Values estimated by a neural network for known or invented materials (not first-principles results):

MoNiO₄ (space group F-43m) by ML-DFT-r2SCAN => r2SCAN high-frequency relative permittivity 2.73
TaMoN deposited on GaN (000-1) by ML-r2SCAN with HSE06 band edges (remark: this method failed a lab check) => n-type Schottky barrier height 0.97 eV
Ta₂Ag₃K₃Se₈ (space group C2/c) by ML-r2SCAN+rVV10 => predicted electronic band gap 2.11 eV
monolayer PtS2 on Cu(110) by ML-r2SCAN+rVV10 with HSE06 band edges (remark: this method failed a lab check) => n-type Schottky barrier height 0.99 eV
GdLiSeS (space group R3m) by ML-DFT-HSE06 => ε_inf 5.73
HfAcNa₂Se₄ (space group P2/m) by ML-DFT-r2SCAN => formation energy from the elements -1.67 eV per atom
SrLa2Al2Se7 (space group Pc), (010) surface by an ML model of the study of adsorption in HSE06 (starting from r2SCAN's structures) => adsorption energy E_ads of F at the HSE06 level -0.60 eV
YGeN₂H (space group Pca2₁) by ML-DFT-PBEsol => compression modulus 118 GPa
Cu₂Ni₃Sc (space group Cmmm) by ML-DFT-r2SCAN => predicted electronic band gap 0.00 eV
SnZn₂O₄ (space group R-3) by ML-r2SCAN+rVV10 => compression modulus 112 GPa
non-crystalline Ga₀.₂Sb₀.₁₄S₀.₆₆ by ML-r2SCAN+rVV10 (remark: a learned potential made the glass) => energy of formation ΔE_f -0.38 eV per atom
BaTiO₃/SrHfO₃ interface, coherently strained to (001)-oriented K₀.₅Na₀.₅TaO₃ by an ML model of a dielectric-dependent hybrid + SOC (remark: this method failed a lab check) => valence band offset ΔE_v (positive if lower in SrHfO₃) 0.78 eV
orthorhombic cordierite Al₄Mg₂Si₅O₁₈, substitutional Li impurity at the Mg site by ML-r2SCAN with HSE06 band edges (remark: further charges may be stable) => (0/-) thermodynamic transition level above the valence band edge 1.83 eV
TlNaBr₄ (space group Cmcm), (130) facet by ML-DFT-r2SCAN => ionization potential (IP) 7.28 eV
In0.375Ga0.625P/Al0.9375Ga0.0625As on InP(110) by ML-HSE06 + SOC (remark: this method failed a lab check) => conduction band offset ΔE_c (positive if lower in In₀.₃₇₅Ga₀.₆₂₅P) 0.47 eV
PtCuAsS₂ (space group Pc), absolute temperature 300 K by ML-r2SCAN+rVV10 => k_L (no isotope scattering) 11.3 W/m-K
Ti₂Bi₂O₇ (space group C2/m), substitutional Cl impurity at the O site by ML-DFT-HSE06 (remark: further charges may be stable) => (+/0) thermodynamic transition level above the valence band edge 3.06 eV
hexagonal ZnS (10-10) [4H polytype] with a Fe₄N (111) overlayer by ML-r2SCAN+rVV10 (remark: this method failed a lab check) => work of separation 1.85 J/m^2
ZrPt2Zn3 (space group P6/mmm) by ML-DFT-r2SCAN => compression modulus 166 GPa
RuLa₂Si (space group R3m), (11-20) facet by ML-r2SCAN+rVV10 => work function Φ 2.90 eV
Sc4Pd3Ga16 (space group P4/mmm) by ML-DFT-r2SCAN => G 45.1 GPa
IrKTe₂ (space group P6₃/mmc), absolute temperature 300 K by ML-DFT-r2SCAN => k_L (no isotope scattering) 4.7 W/m-K
VTeO₄ (space group Pnc2) by ML-r2SCAN+U and HSE06 => static relative permittivity 18.4
AlIr₂TaY (space group I-4m2) by ML-DFT-r2SCAN => predicted electronic band gap 0.00 eV
Mo₂N (100) with a CoAl (110) overlayer, fit 2 by ML-r2SCAN+rVV10 (remark: this method failed a lab check) => work of separation 3.52 J/m^2
NH₄CaCl₃ (space group P-4m2) by ML-DFT-HSE06 => predicted electronic band gap 6.66 eV
non-crystalline Al₀.₈Sr₀.₁₄Zr₀.₀₆O₁.₄₆ by ML-r2SCAN+rVV10 (remark: a learned potential made the glass) => energy of formation ΔE_f -3.28 eV per atom
Al₅Ta₂P₃O₂₀ (space group Cc) by ML-DFT-r2SCAN => hole effective mass 8.5 m0
crystalline Ta₃MoN₄ deposited on HfO₂ by ML-DFT-r2SCAN (remark: a learned potential made the glass; this method failed a lab check) => EWF 4.76 eV
CaCu8P4 (space group I4/m) by ML-DFT-r2SCAN => predicted electronic band gap 0.00 eV
Fe (100)/MgSc₂S₄ (110) by ML-r2SCAN+rVV10 with HSE06 band edges (remark: this method failed a lab check) => n-type Schottky barrier height 0.34 eV
Pt₂Ta₈N₇ (space group P-3m1) by ML-DFT-PBEsol => compression modulus 326 GPa